Estimates, from a fitted model

For each compound: ML-estimated highest phonon frequency [wavenumbers]; ML-estimated volume per atom V₀ [Å³ per atom]; ML-estimated incompressibility [GPa]; ML-estimated thermal conductivity [W/(m K)]; ML-estimated shear modulus [gigapascals]
SnP2Se0.25S5.75 (space group R3), 570 23 23 1.39 13
O8S2SrZn, 1200 12.4 56 1.69 32
Cs2RuBr6, 240 34 12 0.56 5.7
Co0.2Fe3.8N, 630 11.0 160 9.5 51
Na0.9K0.1I (space group Fm-3m), 140 35 16 1.12 8
Nb2Te5, 250 27 41 4.28 25
F5Sb, 750 15.1 14 2.57 14
AlAuHo, 280 20 110 15.0 46
V4In0.05Ga0.95S8, 450 17.3 110 2.27 45
CdMg3O18Se7, 870 13.9 45 1.98 28
AsF3, 690 16.5 9 1.29 7.0
IrSiTe4, 360 26 47 2.64 27
CaO2Zn, 600 12.4 110 4.69 61
Co2KPdRb (space group P-3m1), 340 30 20 10.8 9
LaNNaS, 580 20 59 2.92 34
Ag2OsSnS4, 380 22 63 1.04 19
Ba2O6SrW, 820 15.8 110 1.56 41
F6MoRb2, 610 17.3 23 1.76 13
AsHoS4, 440 23 45 2.19 20
LuNdO3, 620 14.2 160 2.43 78
MgSi6, 490 18.9 90 9.8 54
Fe2O8Ru3, 670 10.3 240 8.9 78
MnS0.8Se1.2 (space group Pa-3), 380 20 58 2.63 32
CeCr2IrS6, 380 18.0 90 2.33 47